# Output of a DFT surrogate (not calculations)

trigonal SrMg2N2(10-11) deposited on hexagonal AlN(10-10) / ML-r²SCAN+rVV10 with HSE06 band edges / Ev(SrMg2N2) - Ev(AlN) 1.41 eV
triclinic C12H14S2O4Zn (space group P-1) / ML-r²SCAN+rVV10 / conduction-band effective mass 5.3 m_0
orthorhombic Zn3NdAs3 (space group Pnma) / ML-HSEsol (remark: 4f levels left out) / estimated VBM–CBM gap 0.55 eV
orthorhombic MgZnSi2N4 (space group Pmn21) / ML-DFT-HSE06 / estimated VBM–CBM gap 5.02 eV
rhombohedral Ga2O3(10-11) with a hexagonal MoTe2(0001) overlayer, coincidence cell 3 / ML-r²SCAN+rVV10 (remark: this method failed a lab check) / work of separation W_sep 0.38 J/m2
trigonal AcI2 (space group P-3m1) / ML-r²SCAN+D4 / formation energy per atom -1.63 eV/atom
tetragonal Pa2MnBiO8 (121) surface (space group I-4) / ML-DFT-r2SCAN / surface formation energy 0.80 J/m2
rhombohedral AgInO2(01-12) with a rhombohedral KLaTe2(01-12) overlayer / ML-r²SCAN+rVV10 (remark: this method failed a lab check) / work of separation W_sep 0.77 J/m2
trigonal IrGa5La3O14 (space group P321) / ML-DFT-r2SCAN / electronic dielectric constant 4.39
PdGe–GaN(0001) interface / ML-DFT-r2SCAN / interfacial energy 1.52 J/m2
ZrCu5–CdTe(110) interface / ML-r²SCAN with HSE06 band edges (remark: this method failed a lab check) / barrier height ΦBn 0.03 eV
tetragonal RhPtMg2Sr (101) surface (space group I4mm) / ML-DFT-r2SCAN / electron work function 2.64 eV
PtTe2–GaAs(001) interface / ML-r²SCAN with HSE06 band edges (remark: this method failed a lab check) / barrier height ΦBn 0.86 eV
orthorhombic Ru2ReTaBaO10 (space group Cmcm) / ML-DFT-r2SCAN / compression modulus 167 GPa
monoclinic Cu2GeS3 (copper germanium sulfide) (space group Cc), Ge-on-Cu antisite defect (Ge_Cu), growth conditions giving the lowest defect formation energy / ML-r²SCAN with HSE06 band edges (remark: further charges may be stable) / formation energy with the Fermi level at midgap 1.86 eV
triclinic C18H24CdN10O6 (space group P-1) / ML-DFT-HSE06 / estimated VBM–CBM gap 4.51 eV
SrCoSc2S6 (space group Cm), (010) surface / ML-DFT-r2SCAN / surface formation energy 0.52 J/m2
2L-SeI2 / ML-r²SCAN+rVV10 (remark: this method failed a lab check) / ideal work of separation 0.226 J/m2
Sb (space group R-3m), dilute W solute / ML-r²SCAN+rVV10 / solution enthalpy referenced to the pure solute element 3.23 eV
amorphous niobium titanium silicon oxide (Ti/(Nb+Ti+Si) = 0.4, Si/(Nb+Ti+Si) = 0.06) / ML-r²SCAN+rVV10 (remark: a learned potential made the glass) / material density 4.09 g/cm3
monoclinic CaHAsO4·2H2O (space group Cc), O-site vacancy (V_O) / ML-r²SCAN+rVV10 with HSE06 band edges (remark: further charges may be stable) / acceptor ionization energy (-/0) 5.09 eV
amorphous Nb0.8Hf0.2O2.4 on 4H-SiC / ML-r²SCAN with hybrid band edges (remark: a learned potential made the glass; this method failed a lab check) / conduction band offset (CBO, barrier for electrons) -0.13 eV
Li2MgGe (space group F-43m), (110) surface / ML-DFT-r2SCAN / valence band maximum below the vacuum level 3.55 eV
a-C:H (31 at.% H, mass density 1.854 g cm⁻³) / ML-r²SCAN+rVV10 (remark: a learned potential made the glass) / formation energy per atom 0.24 eV/atom